Machine-learning estimates, not calculations

formula; symmetry; system; method; remark; result
bixbyite In2O3; Ia-3; Ba on In's site next to interstitial Co; surrogate HSE06; shallow levels aren't counted; (0/+) CTL above the VBM 2.35 eV
wurtzite AlN; P63mc; Sb on Al's site next to Ti on Al's site; ML-estimated HSE06; shallow levels aren't counted; (−/0) CTL above the VBM 4.83 eV
ordered Hf0.5Zr0.5O2; Pc, #7; complex of Al on the Zr site and a Hf vacancy, ordered alloy structure; ML-predicted HSE06; shallow levels aren't counted; (3−/−) CTL above the VBM 1.89 eV
monoclinic HfO2; P21/c, #14; complex of Sr on the Hf site and interstitial Cr; ML-HSE06; shallow levels aren't counted; (2−/−) CTL above the VBM 4.28 eV
hexagonal GaN; -; complex of P on the N site and Y on the Ga site; ML-HSE06; shallow levels aren't counted; (0/+) CTL above the VBM 0.42 eV
C-type Y2O3; -; complex of W on the Y site and interstitial Cu; ML-HSE06; shallow levels aren't counted; (2+/3+) CTL above the VBM 2.64 eV
zircon-type ZrSiO4; -; complex of La on the Si site and interstitial Fe; ML-estimated HSE06; shallow levels aren't counted; (0/+) CTL above the VBM 2.97 eV
sapphire (Al2O3); -; complex of Fe on the Al site and interstitial C; ML-estimated HSE06; shallow levels aren't counted; (2−/−) CTL above the VBM 5.75 eV
ZnGaInO4; P2/m, #10; complex of Nb on the Zn site and Sc on the In site, ordered alloy structure; surrogate HSE06; shallow levels aren't counted; (2+/3+) CTL above the VBM 2.15 eV
zinc-blende InP; F-43m, #216; complex of W on the In site and a P interstitial; ML-estimated HSE06; shallow levels aren't counted; (0/+) CTL above the VBM 0.93 eV
zinc-blende GaAs; -; complex of Br on the As site and Si on the Ga site; ML-HSE06; shallow levels aren't counted; (−/+) CTL above the VBM 1.26 eV
C-type Sc2O3; -; complex of Si on the Sc site and Te on the O site; surrogate HSE06; shallow levels aren't counted; (+/3+) CTL above the VBM 1.69 eV
rutile (TiO2); -; complex of interstitial Co and interstitial Cr; surrogate HSE06; shallow levels aren't counted; (3+/4+) CTL above the VBM 2.1 eV
monoclinic ZrO2; P21/c; Ag on Zr's site next to C on O's site; estimated HSE06; shallow levels aren't counted; (−/0) CTL above the VBM 3.66 eV
alpha-quartz SiO2; P3221, #154; complex of C on the Si site and K on the Si site; ML-HSE06; shallow levels aren't counted; (2−/−) CTL above the VBM 3.36 eV
monoclinic Ga2O3; -; complex of As on the O site and Mo on the Ga site; ML-predicted HSE06; shallow levels aren't counted; (4+/5+) CTL above the VBM 0.99 eV
wurtzite ZnO; -; complex of Be on the Zn site and N on the O site; ML-HSE06; shallow levels aren't counted; (0/3+) CTL above the VBM 0.78 eV
beta-Si3N4; P63/m; Se on N's site next to Ti on Si's site; estimated HSE06; shallow levels aren't counted; (2−/−) CTL above the VBM 5.54 eV
4H-SiC; P63mc; Ga on Si's site next to vanadium (V, which isn't a vacancy) on Si's site; surrogate HSE06; shallow levels aren't counted; (2−/−) CTL above the VBM 2.56 eV
wurtzite BeO; -; complex of F on the O site and Nb on the Be site; estimated HSE06; shallow levels aren't counted; (3−/2−) CTL above the VBM 9.02 eV
hexagonal La2O3; -; complex of Fe on the La site and an O interstitial; ML-predicted HSE06; shallow levels aren't counted; (2+/3+) CTL above the VBM 0.64 eV
hafnon (HfSiO4); -; complex of Al on the Hf site and Sr on the Si site; ML-HSE06; shallow levels aren't counted; (−/0) CTL above the VBM 1.44 eV
CaF2; Fm-3m; B on Ca's site next to Sc on Ca's site; ML-predicted HSE06; shallow levels aren't counted; (0/2+) CTL above the VBM 7.04 eV
cassiterite (SnO2); -; complex of Al on the Sn site and interstitial Li; ML-HSE06; shallow levels aren't counted; (0/+) CTL above the VBM 0.35 eV
2H-WSe2; -; complex of Si on the W site and interstitial Ni; ML-HSE06; shallow levels aren't counted; (−/0) CTL above the VBM 0.4 eV
cubic BAs; F-43m; Li on B's site next to Si on B's site; ML-HSE06; shallow levels aren't counted; (−/0) CTL above the VBM 0.5 eV
zinc-blende ZnSe; F-43m, #216; complex of Mg on the Zn site and interstitial C; ML-HSE06; shallow levels aren't counted; (+/2+) CTL above the VBM 0.51 eV
diamond cubic Si; -; complex of interstitial Cr and interstitial Cr; estimated HSE06; shallow levels aren't counted; (+/2+) CTL above the VBM 0.51 eV
zinc-blende AlAs; F-43m, #216; aluminum divacancy; estimated HSE06; shallow levels aren't counted; (0/+) CTL above the VBM 0.12 eV
zinc-blende GaP; -; complex of Si on the Ga site and interstitial Mn; ML-estimated HSE06; shallow levels aren't counted; (+/2+) CTL above the VBM 0.83 eV
Cu2O; Pn-3m; Sr on Cu's site next to interstitial Fe; estimated HSE06; shallow levels aren't counted; (0/+) CTL above the VBM 1.66 eV
tetragonal GeO2; -; complex of interstitial C and interstitial F; ML-estimated HSE06; shallow levels aren't counted; (0/+) CTL above the VBM 2.67 eV